Surrogate-model predictions

With ML-predicted r2SCAN+rVV10, we obtain for cubic CuI(110) with a hexagonal Ti3Se4(10-10) overlayer (remark: this method failed a lab check: work of separation) a separation work of 0.74 J m-2.
Calculations on hexagonal CaP(10-10) with a fcc Ag(100) overlayer with ML-predicted r2SCAN+rVV10 (remark: this method failed a lab check: work of separation) yield a separation work of 1.56 J m-2.
Calculations on SiO2(001) (I-42d) with a cubic ZrN(100) overlayer with ML-predicted r2SCAN+rVV10 (remark: this method failed a lab check: work of separation) yield a separation work of 1.72 J m-2.
Calculations on Ruddlesden-Popper Ca3Ti2O7(100) with a rosiaite-type PbSb2O6(10-12) overlayer with ML-predicted r2SCAN+rVV10 yield a separation work of 1.31 J m-2.
Calculations on cubic HfN(100) with an orthorhombic PdSi(111) overlayer with ML-predicted r2SCAN+rVV10 yield a separation work of 2.2 J m-2.
Calculations on I4/mcm Nb5Si3(110) on P21/m In6S7(001) with ML-predicted r2SCAN+rVV10 (remark: this method failed a lab check: work of separation) yield a separation work of 2.76 J m-2.
Calculations on La(111)/Li2SiO3(100) with ML-predicted r2SCAN+rVV10 (remark: this method failed a lab check: a work of adhesion's change between two substrates) yield an ideal work of separation (W_sep) of 0.69 J m-2.
Calculations on cubic PbS(111) with an orthorhombic SrV2O6(100) overlayer with ML-predicted r2SCAN+rVV10 yield a separation work of 0.34 J m-2.
With ML-predicted r2SCAN+rVV10, we obtain for I-43d Cu15Si4(100) on Pm-3m AuZn(100) a separation work of 2.7 J m-2.
Calculations on trigonal ZrSe2(0001) with a rhombohedral YI3(0001) overlayer with ML-predicted r2SCAN+rVV10 yield a separation work of 0.2 J m-2.
With ML-predicted r2SCAN+rVV10, we obtain for cubic CsPbCl3(100) with a tetragonal Cu2CdGeSe4(001) overlayer a separation work of 0.42 J m-2.
Calculations on tetragonal BaTiO3(110) with a bcc Nb(111) overlayer with ML-predicted r2SCAN+rVV10 (remark: this method failed a lab check: work of separation) yield a separation work of 2.1 J m-2.
With ML-predicted r2SCAN+rVV10, we obtain for Fd-3m Si(110) on P42/mnm NiF2(110) a separation work of 1.18 J m-2.
Calculations on tetragonal BaO2(001) with a hexagonal LaGa2(0001) overlayer with ML-predicted r2SCAN+rVV10 (remark: this method failed a lab check: work of separation) yield a separation work of 5.59 J m-2.
With ML-predicted r2SCAN+rVV10, we obtain for orthorhombic Ag2BaSnSe4(001) with a rock-salt CdO(100) overlayer a separation work of 0.46 J m-2.
Calculations on δ-Ni2Si(100) with a tetragonal Pd4S(110) overlayer with ML-predicted r2SCAN+rVV10 yield a separation work of 4.22 J m-2.
With ML-predicted r2SCAN+rVV10, we obtain for R3m CsGeI3(11-20) on I4/mcm RbN3(112) a separation work of 0.19 J m-2.
With ML-predicted r2SCAN+rVV10, we obtain for Cmcm Pd3Te2(010) on Fm-3m TiN(100) a separation work of 1.58 J m-2.
Calculations on hexagonal Ta2GaC(0001) with a TiSi2(021) (Cmcm) overlayer with ML-predicted r2SCAN+rVV10 yield a separation work of 4.15 J m-2.
Calculations on Fm-3m LaBi(100) on Pm-3m HfRu(100) with ML-predicted r2SCAN+rVV10 yield a separation work of 3.19 J m-2.
Calculations on trigonal Co2AlSi2(11-20) with a hexagonal Hf5Si3(10-10) overlayer with ML-predicted r2SCAN+rVV10 yield a separation work of 3.77 J m-2.
Calculations on orthorhombic Ag2GeS3(100) with a hexagonal Zn(0001) overlayer with ML-predicted r2SCAN+rVV10 (remark: this method failed a lab check: work of separation) yield a separation work of 0.7 J m-2.
Calculations on cubic ZrN(100) with a cubic V3Sb(110) overlayer with ML-predicted r2SCAN+rVV10 yield a separation work of 3.95 J m-2.
With ML-predicted r2SCAN+rVV10, we obtain for cubic Ge(110) with a hexagonal PbI2(0001) [4H polytype] overlayer a separation work of 0.27 J m-2.
With ML-predicted r2SCAN+rVV10, we obtain for P6/mmm NdGa2(10-12) on I-4 ZnIn2Te4(100) (remark: this method failed a lab check: work of separation) a separation work of 1.39 J m-2.
With ML-predicted r2SCAN+rVV10, we obtain for P42/mnm MnO2(110) on Fm-3m KCl(110) a separation work of 0.63 J m-2.
With ML-predicted r2SCAN+rVV10, we obtain for orthorhombic SrCO3(101) with a trigonal Cs2PtC2(11-20) overlayer a separation work of 0.6 J m-2.
With ML-predicted r2SCAN+rVV10, we obtain for cubic ZrRh3(111) with a monoclinic Pd5B2(100) overlayer a separation work of 4.27 J m-2.
With ML-predicted r2SCAN+rVV10, we obtain for γ-Li3PO4(100) with an orthorhombic Nb5B6(010) overlayer (remark: this method failed a lab check: work of separation) a separation work of 0.74 J m-2.
Calculations on α-CdP2(010) with an orthorhombic NiSi(001) overlayer with ML-predicted r2SCAN+rVV10 (remark: this method failed a lab check: work of separation) yield a separation work of 1.43 J m-2.
Calculations on tetragonal VNi3(101) with a hexagonal Hf5Si3(10-10) overlayer with ML-predicted r2SCAN+rVV10 yield a separation work of 5.17 J m-2.
With ML-predicted r2SCAN+rVV10, we obtain for tetragonal PbTiO3(100) with a cubic RhSi(110) overlayer (remark: this method failed a lab check: work of separation) a separation work of 1.27 J m-2.